{"compound": "PdBaTeO6", "space_group": "P312, No. 149", "method": "ML-r2SCAN", "predicted slope of the minimum direct gap vs. ln(V/V0) [eV]": -2.18}
{"compound": "CoYBaO4", "space_group": "I4mm, No. 107", "method": "ML-r²SCAN+U", "predicted slope of the minimum direct gap vs. ln(V/V0) [eV]": -0.97}
{"compound": "NdRbS2", "space_group": "I41/amd, No. 141", "method": "ML-r2SCAN", "remark": "4f levels left out", "predicted slope of the minimum direct gap vs. ln(V/V0) [eV]": 1.85}
{"compound": "GaV4Pr3O16", "space_group": "I41/amd, No. 141", "method": "ML-r2SCAN", "remark": "4f levels left out", "predicted slope of the minimum direct gap vs. ln(V/V0) [eV]": -1.50}
{"compound": "BaYF5", "space_group": "C2/c, No. 15", "method": "ML-r2SCAN", "predicted slope of the minimum direct gap vs. ln(V/V0) [eV]": -3.28}
{"compound": "C4H10BaN2O5", "space_group": "P-1, No. 2", "method": "ML-r²SCAN+rVV10", "predicted slope of the minimum direct gap vs. ln(V/V0) [eV]": 0.79}
{"compound": "Cs2NiW2O8", "space_group": "P-1", "method": "ML-r²SCAN+U", "predicted slope of the minimum direct gap vs. ln(V/V0) [eV]": 0.70}
{"compound": "BiAgSrSe3", "space_group": "C2/m, No. 12", "method": "ML-r2SCAN", "predicted slope of the minimum direct gap vs. ln(V/V0) [eV]": -1.23}
{"compound": "BiScRb6Cl12", "space_group": "I4cm, No. 108", "method": "ML-r²SCAN+rVV10", "predicted slope of the minimum direct gap vs. ln(V/V0) [eV]": 0.38}
{"compound": "WCaSe4", "space_group": "P21/m, No. 11", "method": "ML-r2SCAN", "predicted slope of the minimum direct gap vs. ln(V/V0) [eV]": 1.82}
{"compound": "CrIrSb2O8", "space_group": "Pn-3, No. 201", "method": "ML-r²SCAN+U", "predicted slope of the minimum direct gap vs. ln(V/V0) [eV]": -3.58}
{"compound": "V2NiS6", "space_group": "P-1, No. 2", "method": "ML-r2SCAN", "predicted slope of the minimum direct gap vs. ln(V/V0) [eV]": 0.77}
{"compound": "NbAc5Se3O8", "space_group": "C2/c, No. 15", "method": "ML-r2SCAN", "predicted slope of the minimum direct gap vs. ln(V/V0) [eV]": -0.48}
{"compound": "Bi4O5S", "space_group": "Cm, No. 8", "method": "ML-r²SCAN+rVV10", "predicted slope of the minimum direct gap vs. ln(V/V0) [eV]": 1.58}
{"compound": "CuC10N3H9F2", "space_group": "C2", "method": "ML-r²SCAN+rVV10", "predicted slope of the minimum direct gap vs. ln(V/V0) [eV]": 0.45}
{"compound": "Sr3TiO5", "space_group": "P21", "method": "ML-r2SCAN", "predicted slope of the minimum direct gap vs. ln(V/V0) [eV]": -0.42}
{"compound": "aluminum oxychloride", "space_group": "Pnma, No. 62", "method": "ML-r2SCAN", "predicted slope of the minimum direct gap vs. ln(V/V0) [eV]": -2.25}
{"compound": "ZnCeRbSe3", "space_group": "Cmcm, No. 63", "method": "ML-r²SCAN+rVV10", "predicted slope of the minimum direct gap vs. ln(V/V0) [eV]": 0.38}
{"compound": "BaBF5", "space_group": "P-62c, No. 190", "method": "ML-r2SCAN", "predicted slope of the minimum direct gap vs. ln(V/V0) [eV]": -5.93}
{"compound": "Na3AgSn2O2H2F10", "space_group": "P1, No. 1", "method": "ML-r2SCAN", "predicted slope of the minimum direct gap vs. ln(V/V0) [eV]": 0.38}
{"compound": "Mg2ScPN4", "space_group": "Pmn21", "method": "ML-r2SCAN", "predicted slope of the minimum direct gap vs. ln(V/V0) [eV]": -2.71}
{"compound": "AgLu2NaO4", "space_group": "P-3m1, No. 164", "method": "ML-r²SCAN+rVV10", "predicted slope of the minimum direct gap vs. ln(V/V0) [eV]": -2.71}
{"compound": "SrAgP", "space_group": "P63/mmc", "method": "ML-r²SCAN+rVV10", "predicted slope of the minimum direct gap vs. ln(V/V0) [eV]": -3.47}
{"compound": "Na3Lu2Cl9", "space_group": "R-3c", "method": "ML-r²SCAN+rVV10", "predicted slope of the minimum direct gap vs. ln(V/V0) [eV]": 1.78}
{"compound": "ordered Ba0.5Ca0.5Nb2SnO8", "space_group": "P21/m, No. 11", "method": "ML-r2SCAN", "predicted slope of the minimum direct gap vs. ln(V/V0) [eV]": -3.82}
{"compound": "AsH6SbP2O6", "space_group": "Cmc21, No. 36", "method": "ML-r²SCAN+U+rVV10", "predicted slope of the minimum direct gap vs. ln(V/V0) [eV]": 1.25}
{"compound": "Pd2Zn7Ca2F24", "space_group": "R-3m, No. 166", "method": "ML-r2SCAN", "predicted slope of the minimum direct gap vs. ln(V/V0) [eV]": 0.51}
{"compound": "Ta2HgO6", "space_group": "C2/m, No. 12", "method": "ML-r2SCAN", "predicted slope of the minimum direct gap vs. ln(V/V0) [eV]": -0.88}
{"compound": "ReCoBa2O6", "space_group": "P-1, No. 2", "method": "ML-r2SCAN", "predicted slope of the minimum direct gap vs. ln(V/V0) [eV]": 0.73}
{"compound": "TaSc8Si7Sb4O35", "space_group": "P21, No. 4", "method": "ML-r2SCAN", "predicted slope of the minimum direct gap vs. ln(V/V0) [eV]": 0.56}
{"compound": "TlLuS2", "space_group": "R-3m", "method": "ML-r²SCAN+rVV10", "predicted slope of the minimum direct gap vs. ln(V/V0) [eV]": 1.47}